Compound, Space group, Case, Method, Remark, Result
Cmcm YGe(010) on C2/c Nb2O5(100), -, -, ML-r2SCAN+rVV10, this method failed a lab check, work of separation W_sep 2.02 J m-2
La3ScAlPO10, No. 2, (011) surface, ML-DFT-r2SCAN, -, VBM depth below vacuum 5.76 eV
amorphous Si48Na23Fe15B14 oxide, -, -, ML-r2SCAN+rVV10, a learned potential made the glass, Young's modulus (Y) 50.5 GPa
YVMo3, No. 2, -, ML-r2SCAN+rVV10, -, predicted VBM–CBM gap 0.00 eV